Rough figures, taken from calculations and perturbed at random.

For a system consisting of In0.1875Ga0.8125As0.6875P0.3125/InGaP (In fraction 0.375) on a (001) In0.375Ga0.625P substrate, the approximate HSE06+SOC CBO (In0.375Ga0.625P relative to In0.1875Ga0.8125As0.6875P0.3125) is 0.0 eV.
For the association energy (positive = bound) for Sc_Ti′ + V_Sr′′ ⇌ (Sc_Ti-V_Sr)′′′ of the V_Sr–Sc_Ti pair in tetragonal STO (remark: sensitive to the host's soft mode; the perfect host can distort, which the reference lacks), approximate r²SCAN yields 0.1 eV.
System: the Mg_Si–Hf_Si pair in α-quartz silicon dioxide (P3221) (remark: the host may rearrange around Hf_Si–Mg_Si(0); the host may rearrange around Mg_Si(0)); functional: approximate HSE06; association energy (positive = bound) for neutral defects: 1.63 eV.
We report the approximate HSE06 band offset shift (AlAs − GaAs) for the AlAs/GaAs(001) heterojunction with an interfacial Sb_As defect (1.56×10¹⁴ cm⁻²) as 0.02 eV.
Method: approximate HSE06; property: association energy (positive = bound) for neutral defects; structure: the Li_i–V_Ga pair in zincblende gallium(III) arsenide (F-43m) (remark: the atom fills the vacancy; v_Ga can rearrange into a lower defect); value: 2.30 eV.
Approximate r²SCAN predicts the migration energy (Em) parallel to [0 1 0] for vacancy-mediated Sc diffusion on the Al sublattice in θ-aluminum oxide (C2/m, triply negative) to be 2.44 eV.
Approximate r²SCAN+rVV10 with HSE06 band edges | Fm-3m PbS(100) on Cmme Pb2OClF(010) | VBO (PbS relative to Pb2OClF) | about 2.39 eV
With approximate HSE06, the association energy (positive = bound) for neutral defects for the Ga_Si–Be_Si pair in 4H-silicon carbide (P63mc) is about 0.18 eV.
In approximate r²SCAN+rVV10 with HSE06 band edges, the Schottky barrier to the valence band associated with the TiGa3(101)/Te(10-10) interface (remark: this method failed a lab check: a barrier's change between two metals on one substrate) is about 0.28 eV.
Using approximate r²SCAN (Ansatz, unrelaxed), we find that the change in electron Schottky barrier height for a-Ti0.50Si0.50/Si (contact sample 14, dopant: As_Si, plane 4, site 4, NN: 4 Si) is -0.54 eV.
The approximate HSE06+SOC number for the CBO (ZnSe relative to Hg0.625Mg0.375S) of HgMgS (Hg fraction 0.625)/ZnSe on a (001) GaAs substrate is about 1.09 eV.
